Estimated by a model fitted to DFT

At the surrogate r2SCAN+rVV10 level, orthorhombic NaAlF4(010) with a bcc Ra(100) overlayer (remark: this method failed a lab check: work of separation) shows an ideal work of separation of 0.27 J m⁻².
According to surrogate r2SCAN+rVV10, orthorhombic K2PtS2(001) with a triclinic HfZrO4(001) [baddeleyite (001)] overlayer has an ideal work of separation of 0.5 J m⁻².
According to surrogate r2SCAN+rVV10, P-421c Pd4S(100) on Pnnm CuSe2(010) has an ideal work of separation of 1.94 J m⁻².
According to surrogate r2SCAN+rVV10, MAX-phase Ti2AlN(0001) with a hexagonal Tm(0001) overlayer has an ideal work of separation of 3.47 J m⁻².
At the surrogate r2SCAN+rVV10 level, Fd-3m LiZn(100) on P4/mmm FePd(001) shows an ideal work of separation of 2.8 J m⁻².
At the surrogate r2SCAN+rVV10 level, P6/mmm VB2(10-11) on I41/amd Mo2N(100) shows an ideal work of separation of 3.15 J m⁻².
According to surrogate r2SCAN+rVV10, orthorhombic Nb3B4(001) with a hexagonal Tc(0001) overlayer has an ideal work of separation of 4.91 J m⁻².
At the surrogate r2SCAN+rVV10 level, bcc W(110) with a tetragonal Hf2Ge(211) overlayer shows an ideal work of separation of 4.86 J m⁻².
At the surrogate r2SCAN+rVV10 level, pyroxene-type BiGaO3(001) with a tetragonal TiH2(101) overlayer (remark: this method failed a lab check: work of separation) shows an ideal work of separation of 1.06 J m⁻².
According to surrogate r2SCAN+rVV10, F-43m BeTe(110) on Cmc21 SrBi2Ta2O9(100) has an ideal work of separation of 1.01 J m⁻².
According to surrogate r2SCAN+rVV10, rhombohedral Cs2O(10-14) with a cubic NiMnSb(100) overlayer (remark: this method failed a lab check: work of separation) has an ideal work of separation of 1.46 J m⁻².
At the surrogate r2SCAN+rVV10 level, fluorite-type HgF2(100) with a rock-salt TbTe(100) overlayer (remark: this method failed a lab check: work of separation) shows an ideal work of separation of 3.25 J m⁻².
According to surrogate r2SCAN+rVV10, cubic CsAu(110) with a tetragonal Ta3B2(100) overlayer (remark: this method failed a lab check: work of separation) has an ideal work of separation of 1.46 J m⁻².
At the surrogate r2SCAN+rVV10 level, monoclinic Nb2O5(001) with a monoclinic BiVO4(11-1) overlayer shows an ideal work of separation of 0.92 J m⁻².
According to surrogate r2SCAN+rVV10, bcc Nb(110) with a tetragonal SrGa4(112) overlayer has an ideal work of separation of 2.67 J m⁻².
According to surrogate r2SCAN+rVV10, tetragonal TiH2(101) with a hexagonal MnAs(10-11) overlayer has an ideal work of separation of 1.75 J m⁻².
At the surrogate r2SCAN+rVV10 level, the TiAl-terminated antiperovskite-structured Ti3AlN(111)/Mo(110) interface (remark: this method has passed no lab check, and failed one on pairs that react) shows an ideal work of separation of 5.15 J m⁻².
At the surrogate r2SCAN+rVV10 level, Fm-3m ErSb(100) on P42/mnm RuO2(110) shows an ideal work of separation of 2.49 J m⁻².
At the surrogate r2SCAN+rVV10 level, tetragonal MgF2(101) with a TiSi2(010) [Fddd] overlayer (remark: this method failed a lab check: work of separation) shows an ideal work of separation of 0.47 J m⁻².
According to surrogate r2SCAN+rVV10, rhombohedral Ni3Se2(10-11) with a hexagonal WC(10-10) overlayer has an ideal work of separation of 2.15 J m⁻².
At the surrogate r2SCAN+rVV10 level, cubic LuPd(110) with an A15 Nb3Au(110) overlayer shows an ideal work of separation of 3.18 J m⁻².
At the surrogate r2SCAN+rVV10 level, cubic ScN(100) with a cubic CoSi2(111) overlayer (remark: this method failed a lab check: work of separation) shows an ideal work of separation of 1.71 J m⁻².
At the surrogate r2SCAN+rVV10 level, bcc Li(110) with a fcc Rh(111) overlayer shows an ideal work of separation of 2.69 J m⁻².
At the surrogate r2SCAN+rVV10 level, tetragonal Ta5Ge3(110) with a cubic LaZn(110) overlayer shows an ideal work of separation of 3.09 J m⁻².
According to surrogate r2SCAN+rVV10, orthorhombic Bi2SiO5(110) with a cubic Fe4N(100) overlayer (remark: this method failed a lab check: work of separation) has an ideal work of separation of 2.29 J m⁻².
According to surrogate r2SCAN+rVV10, cubic ZrRu(110) with a B2 TbMg(111) overlayer has an ideal work of separation of 2.76 J m⁻².
According to surrogate r2SCAN+rVV10, anti-Ruddlesden–Popper Ca4Bi2O(001) with a cubic TaN(100) overlayer (remark: this method failed a lab check: work of separation) has an ideal work of separation of 0.97 J m⁻².
According to surrogate r2SCAN+rVV10, monoclinic YTaO4(010) with a tetragonal SrMoO4(112) overlayer has an ideal work of separation of 1.08 J m⁻².
At the surrogate r2SCAN+rVV10 level, PbFCl-type LaSF(001) with a fcc Al(111) overlayer (remark: this method failed a lab check: work of separation) shows an ideal work of separation of 0.73 J m⁻².
At the surrogate r2SCAN+rVV10 level, monoclinic NbAs2(20-1) with a CaCu5-type ThIr5(10-10) overlayer shows an ideal work of separation of 3.28 J m⁻².
At the surrogate r2SCAN+rVV10 level, trigonal La2O3(0001) with a tetragonal ScVO4(101) overlayer shows an ideal work of separation of 1.43 J m⁻².
According to surrogate r2SCAN+rVV10, Fm-3m TiC(100) on P63/mmc NiSb(10-10) has an ideal work of separation of 0.97 J m⁻².